{"compound": "SrLaInO4", "space_group": "Pca21", "system": "N on O's site", "method": "ML-HSE06 hybrid DFT", "remark": "further charges may be stable", "transition level above valence band (0/-1) [eV]": 1.76}
{"compound": "BaCa2Si3O9", "space_group": "P-1", "system": "N on O's site", "method": "ML-HSE06 hybrid DFT", "remark": "further charges may be stable", "transition level above valence band (0/-1) [eV]": 2.10}
{"compound": "SiSe2", "space_group": "P2_1/c, #14", "system": "vacant Se site", "method": "ML-r2SCAN with HSE06 band edges", "remark": "further charges may be stable", "transition level above valence band (0/-1) [eV]": 2.72}
{"compound": "ZnPt3O7", "space_group": "P6_3, #173", "system": "Zn-on-Pt antisite defect", "method": "ML-HSE06 hybrid DFT", "remark": "further charges may be stable", "transition level above valence band (0/-1) [eV]": 0.66}